Estimates for ideal, clean interfaces

formula  functional  remark  work of separation per unit area [J/m2]
P21/m ZrTe3(001) on P21/c HfO2(111)  ML-r2SCAN+rVV10  this method failed a lab check: work of separation  0.4
I-42d MgSiAs2(110) on R-3 TiNb3O6(10-11)  ML-r2SCAN+rVV10  -  1.1
I4/mcm CoSn2(101) on Pm-3m MgAg(111)  ML-r2SCAN+rVV10  -  1.7
Pm3̄m KZnF₃(110)/Pnma CaSnO₃(100)  ML-r2SCAN+rVV10  -  2.2
I4/mmm SnF₄(001)/I4̄ ZnIn₂Se₄(100)  ML-r2SCAN+rVV10  -  0.2
P63/mcm Zr5Ge3(10-10) on Pnma Sb2Se3(101)  ML-r2SCAN+rVV10  this method failed a lab check: work of separation  2.8
Pnnm CrB4(100) on Amm2 BaTiO3(100)  ML-r2SCAN+rVV10  this method failed a lab check: work of separation  3.1
Fm3̄m InTe(110)/P6₃/mmc Zn(101̄0)  ML-r2SCAN+rVV10  -  0.8